Surrogate-model predictions for possibly hypothetical materials (not first-principles results).

Ti at infinite dilution in aluminum (Al) (space group #194) was studied in ML-r²SCAN, where its heat of solution from its element equals -1.1 eV. Within ML-r²SCAN, Ge at infinite dilution in bcc tungsten is found to have a heat of solution from its element of 1.2 eV. Within ML-r²SCAN, S at infinite dilution in A15 niobium is found to have a heat of solution from its element of -1.3 eV. A dilute P solute in Zr (space group P63/mmc) was studied in ML-r²SCAN, where its heat of solution from its element equals -1.5 eV. Within ML-r²SCAN, Si at infinite dilution in tin (Sn) (space group #194) is found to have a heat of solution from its element of 0.9 eV. Within ML-r²SCAN, Mn at infinite dilution in bcc gallium (space group #229) is found to have a heat of solution from its element of -0.3 eV. Bi at infinite dilution in 3C-silver was studied in ML-r²SCAN, where its heat of solution from its element equals 0.6 eV. A dilute Sb solute in In (space group I41/amd) was studied in ML-r²SCAN, where its heat of solution from its element equals 0.3 eV. Within ML-r²SCAN, Ag at infinite dilution in iridium (Ir) (space group #225) is found to have a heat of solution from its element of 1.6 eV.